Estimates, from a fitted model

For each compound: ML-estimated highest phonon frequency [THz]; ML-estimated T_m [kelvin]; ML-estimated modulus of compression [gigapascals]
Mn₂.₅Zr₀.₅GeN₀.₇₅ is 15 1580 136
Na0.8Cr2InAg0.2O8 is 29 991 42.5
Na3RuF7 is 18 879 39.9
ZnAs₂S₆ is 13 719 18.3
Na₃TaO₈ is 26 999 45.1
Cs₂Hf₀.₉₉Re₀.₀₁Cl₆ is 9.6 1068 12.4
SiMgO₂ (R3̄m) is 24 1603 114
ZnGa₄Ir₄O₁₅ is 23 1498 215
SrFe4O7 is 23 1748 136
Sr₂Nd₆NiWO₁₅ is 23 2150 136
ZrNF is 20 2105 167
CsH9KRe is 60 619 14.7
H₂N₀.₁O₁.₉ is 95 287 14.7
MnAsS₃ (R3̄) is 12 938 32.7
Ca₂RuWO₆ is 24 2003 166
Yb3B(SSe)3 is 20 1428 61
Rb₃In₂I₉ is 5.1 637 10.8
Mn₀.₃Fe₀.₇CO₃ (R3̄c) is 44 1170 110
Mg₅TaIn₃O₁₂ is 22 2132 158
Tm2Sm3As5 is 6.0 2483 83
Ca₂MgTeO₆ is 23 2196 142
O₂GaSb₂ is 17 1093 53
Na₄CdSb₂ is 6.9 942 20.3
Rb₂MoCl₆ is 11 808 14.8
BiTiO₃ is 21 1520 124
CoSb2.95As0.05Te0.004 is 8.2 1102 96
Si₀.₀₈Sn₀.₉₂O₂ is 25 1937 215
Fe₁.₆Mn₀.₄Ga₅ is 9.7 1059 101
AgFe(TeO₄)F is 23 1069 89
YbPdSn is 5.5 1447 90
Cu₀.₀₄Ni₀.₉₆O (Fm3̄m) is 13 2081 185
Na₂.₉₄Li₀.₀₆CuO₃ is 20 986 47.5